A machine-learned model estimated all of the following values to approximate the stated functional; they are not calculations or measurements. Some random noise has been added.

For an interface holding 1.20 ML of O between In(101) and RhSi(110) (remark: not checked against measurements), the ML-DFT-r2SCAN relaxed interfacial work of separation is 2.05 J/m^2.
Checked the ML-DFT-HSE06 cumulative binding energy for a vacancy whose nearest neighbours include one S and two Bi in Si-I (remark: all defects neutral) and got 6.8 eV.
For the binding energy (neutral pair from neutral constituents, > 0 is attractive) for a complex of substitutional S and substitutional Cd in Ge, the ML-DFT-HSE06 value is about 2.3 eV.
ML-DFT-HSE06 puts the total binding energy for the vacancy-dopant cluster PSbV in α-germanium (remark: all defects neutral) at about 2.91 eV.
In the case of one vanadium atom in an interstitial position at the boundary between Si(110) and a film of Ta3Sn (remark: an idealized interface), the segregation energy per atom (most stable interface position minus a position inside the semiconductor) from ML-DFT-r2SCAN is -2.40 eV.
In ML-DFT-r2SCAN, the interface segregation energy (referenced to the dopant inside the semiconductor, negative if the best interface site attracts it) associated with the ScSi/Si(111) interface with the Zr_i defect (remark: an idealized interface) is -1.3 eV.
ML-DFT-HSE06 | a pair made of an arsenic dopant on a tellurium site and a palladium dopant on a zinc site in cubic ZnTe | binding energy (positive if they attract) (between neutral defects) | 2.1 eV
We consider a vacancy whose nearest neighbours include one Te in silicon after capturing an extra Ti atom between lattice sites, for which the ML-DFT-HSE06 incremental binding energy (separate cluster and interstitial minus the combined complex, all neutral) is 2.9 eV.
